compound, space group, functional, hole density of states mass [m_e]
Fe₃YCa₂O₉, "P2₁/c, No. 14", ML-r2SCAN+U, 2.73
Rb3U3Pt2O13, P-62c, ML-r2SCAN+U, 11.7
Ti₃Bi₃GdO₁₂, "Pc, No. 7", ML-r²SCAN, 5.2
CrCeRa₃S₆, "C222₁, No. 20", ML-r2SCAN+rVV10, 17.1
cubic potassium aluminate, -, ML-r²SCAN, 7.2
full-Heusler TlNa₂Sb, -, ML-r²SCAN, 0.83
TaInF₆, "P1, No. 1", ML-r²SCAN, 4.5
Rb3Ce3TiS8, Cm, ML-r2SCAN+rVV10, 19.6
Ge3H9N3O3, P-1, ML-r2SCAN+rVV10, 3.13
Ag₈Cr₃AcI₄Cl₁₂, "P2₁/c, No. 14", ML-r2SCAN+U, 3.07
PbCs₂Te₃O₁₂, "R3̄m, No. 166", ML-r²SCAN, 8.4
Li₄ZnV₂O₈, "P2₁/c, No. 14", ML-r²SCAN, 8.2